Estimated by a model fitted to DFT

estimated r2SCAN+rVV10 predicts that a MgAg (111)/Pb (111) stack has an interface separation energy of 1.47 J m⁻². estimated r2SCAN+rVV10 predicts that a Cr5B3 (112)/TaIrTe4 (001) stack has an interface separation energy of 2.07 J m⁻². estimated r2SCAN+rVV10 gives P63/mmc Er(0001) on P6/mmm ZrB2(0001) an interface separation energy of 4.78 J m⁻². estimated r2SCAN+rVV10 gives Fm-3m KCl(100) on F-43m TbNiSb(100) an interface separation energy of 0.73 J m⁻². estimated r2SCAN+rVV10 gives a Pd16S7 (110)/NaI (110) stack (remark: this method failed a lab check: work of separation) an interface separation energy of 0.86 J m⁻². estimated r2SCAN+rVV10 gives a TaNi2 (112)/Cu2CdSnTe4 (001) stack (remark: this method failed a lab check: work of separation) an interface separation energy of 2.47 J m⁻². estimated r2SCAN+rVV10 gives a Ru (10-11)/Ta5N6 (10-10) stack an interface separation energy of 5.04 J m⁻². estimated r2SCAN+rVV10 gives P6/mmm ZrB2(0001) on Pm-3m ZrRu(111) an interface separation energy of 5.36 J m⁻². estimated r2SCAN+rVV10 predicts that R3m CsGeI3(11-20) on P42/mnm GeO2(100) has an interface separation energy of 0.3 J m⁻². estimated r2SCAN+rVV10 gives Rh(111) on Sr-ended SrSnO3(010) (orthorhombic perovskite structure) (remark: this method failed a lab check: a work of adhesion's change between two substrates) a work of interfacial separation per unit area of 1.1 J m⁻². estimated r2SCAN+rVV10 gives a Ni (111)/SrAgP (0001) stack (remark: this method failed a lab check: work of separation) an interface separation energy of 2.31 J m⁻². estimated r2SCAN+rVV10 gives a Pd4Se (100)/BaAg5 (0001) stack an interface separation energy of 2.88 J m⁻². estimated r2SCAN+rVV10 predicts that a Cs2S (100)/GeAsSe (001) stack has an interface separation energy of 0.31 J m⁻². estimated r2SCAN+rVV10 gives a CuInS2 (110)/AlInP2 (112) [zincblende (110)] stack an interface separation energy of 1.62 J m⁻². estimated r2SCAN+rVV10 predicts that Fm-3m TaC(100) on R-3c AlF3(01-12) (remark: this method failed a lab check: work of separation) has an interface separation energy of 0.55 J m⁻². estimated r2SCAN+rVV10 predicts that a Ti2AlN (0001)/CuAu (001) stack has an interface separation energy of 4.36 J m⁻². estimated r2SCAN+rVV10 predicts that I4/mcm TiSb2(110) on Fm-3m Ag(110) has an interface separation energy of 1.74 J m⁻². estimated r2SCAN+rVV10 predicts that a Nb (100)/SnS (100) stack (remark: this method failed a lab check: work of separation) has an interface separation energy of 2.66 J m⁻². estimated r2SCAN+rVV10 gives CoAl (110)/PbF2 (110) (remark: this method failed a lab check: a work of adhesion's change between two substrates) a work of interfacial separation per unit area of 0.88 J m⁻². estimated r2SCAN+rVV10 gives a Fe (100)/NdCd (100) stack an interface separation energy of 3.06 J m⁻². estimated r2SCAN+rVV10 predicts that a PrHg (111)/Ti2AlC (0001) stack has an interface separation energy of 2.71 J m⁻². estimated r2SCAN+rVV10 predicts that a CuCrO2 (1-102)/CaSe (100) stack has an interface separation energy of 0.63 J m⁻². estimated r2SCAN+rVV10 predicts that Fd-3m SrPd2(111) on P-3m1 CaMg2N2(0001) (remark: this method failed a lab check: work of separation) has an interface separation energy of 1.13 J m⁻². estimated r2SCAN+rVV10 predicts that a LiAlSi (110)/MgMoO4 (110) stack has an interface separation energy of 0.5 J m⁻². estimated r2SCAN+rVV10 gives a PtTe (0001)/YbHg (111) stack an interface separation energy of 1.59 J m⁻². estimated r2SCAN+rVV10 predicts that a Nb5Si3 (100)/HfO2 (001) [Pbca] stack (remark: this method failed a lab check: work of separation) has an interface separation energy of 2.33 J m⁻². estimated r2SCAN+rVV10 predicts that a CaAgP (10-10)/InP (111)B stack has an interface separation energy of 1.71 J m⁻². estimated r2SCAN+rVV10 predicts that I41/amd BaCu2O2(001) on P4/nmm Ba2OTe(001) has an interface separation energy of 0.78 J m⁻². estimated r2SCAN+rVV10 gives a TiGa3 (001)/Al (100) stack an interface separation energy of 2.76 J m⁻². estimated r2SCAN+rVV10 gives Fe (110)/Al-ended AlB2 (0001) (remark: this method has passed no lab check, and failed one on pairs that react) a work of interfacial separation per unit area of 4.39 J m⁻². estimated r2SCAN+rVV10 predicts that an YB12 (100)/TiTc (111) stack has an interface separation energy of 5.09 J m⁻². estimated r2SCAN+rVV10 gives a CoPt (001)/LaCd (100) stack an interface separation energy of 3.75 J m⁻².